These calculated values have been blurred a little, so none is exact.

For a Σ17(410) grain boundary in Cu with C in hole 1 and C in hole 2 and C in hole 3 and C for its roomy atom, the segregation energy per defect expected from approximate LDA (Quantum ESPRESSO, on a learned potential's structure) is about -1.07 eV.
We consider Cl as an interstitial at the interface of Si on Si0.75Ge0.25(001) (0.83×10¹⁴ per cm²) (remark: the alloy is an ordered stand-in), for which the approximate r2SCAN segregation energy (from the interior of Si) is about -0.09 eV.
Next is a zirconium–oxygen defect pair (Zr_Ga–O_i) in monoclinic gallium sesquioxide, where approximate HSE06 puts the binding energy (positive if they attract) (between neutral defects) at 1.95 eV.
For reference, the approximate r2SCAN segregation energy (from the interior of Si) for B substituting for Si at the interface between GaP and the Si(001) substrate (1.69 x 10^14 cm^-2) is about -0.20 eV.
The hole barrier that approximate r2SCAN+rVV10 with HSE06 band edges assigns to monolayer WSe2 on Os(10-10) (remark: this method failed a lab check: a barrier's change between two contacts, against spectra) is 0.94 eV.
Approximate r2SCAN+rVV10 with HSE06 band edges | P63mc AlN(11-20) on R-3c IrF3(01-12) | conduction offset (film less substrate) | about 2.47 eV
Method: approximate r2SCAN; property: migration barrier (within the (0 0 1) plane); structure: diffusion of gallium-site scandium via gallium vacancies in wurtzite gallium mononitride (-3 charge state); value: 2.0 eV.
For reference, the approximate r2SCAN+rVV10 with HSE06 band edges conduction offset (film less substrate) for a film of Ba2ZnN2(110) (I4/mmm) on ScNbO4(010) (P2/c) is about -0.91 eV.
Using approximate LDA (Quantum ESPRESSO, on a learned potential's structure), we find that the segregation energy per defect for the Cu Σ3(112) GB with two C interstitials (sites 1 and 2) is -0.3 eV.
Question: For S for Ge in the film (site 2, with 3 Ti, 2 Ge and 1 Si as neighbours) at a contact of amorphous Ti0.50(Si,Ge)0.50 on Si0.5Ge0.5, sample 23, what is the shift of the electron barrier in approximate r2SCAN (VASP, relaxed)? Answer: about 0.03 eV.
With the approximate r2SCAN (VASP, relaxed, k points: 4, spin orbit: False) functional, the shift of the electron barrier for the antimony impurity occupying germanium site 1 in plane 4, surrounded by 4 Ge, at an amorphous Ti0.50Ge0.50 contact on germanium (sample 1) works out to about -0.68 eV.
Going by approximate r2SCAN (VASP, relaxed), the segregation energy from the bulk for Sn_Si at the a-Ti0.50Si0.50/Si contact (plane 4, site 8, 4 Si neighbours, wide sample 9) should be about 0.0 eV.
The approximate r2SCAN functional places the top of the highest hop in which the guest moves for diffusion of carbon-site oxygen via carbon vacancies in 4H-carborundum (+2 charge state) at 2.88 eV.
We consider In_i in the a-Ti0.50Ge0.50 layer of a contact to Ge (site 3, coordination 2 Ti + 8 Ge, sample 2), for which the approximate HSE06+SOC shift of the electron barrier is about -0.07 eV.
Density functional theory with approximate r2SCAN puts the segregation energy (from the interior of GaAs) for O in place of As at the interface of AlAs on GaAs(001) (1.56×10¹⁴ per cm²) (remark: a nearly equal site gives another shift) at -1.01 eV.
The approximate HSE06 number for the binding energy (positive if they attract) (Sr_Zr(0) + v_O(+2) → Sr_Zr–v_O(+2)) of Sr on Zr's site next to a vacancy of O in monoclinic ZrO2 (P21/c) (remark: the host may rearrange around Sr_Zr–v_O(+2); the host may rearrange around Sr_Zr(0)) is 1.0 eV.
The shift of the electron barrier for sample 1 of germanium contacted by amorphous Ti0.50Ge0.50 with the Ge atom at site 3 of plane 1 (adjacent to 2 Ti and 3 Ge) replaced by Sb, according to approximate r2SCAN (VASP, relaxed), is -0.22 eV.
Our approximate r2SCAN estimate of the segregation energy at the deepest site for Tc-doped Al at 450 K is about -0.16 eV.
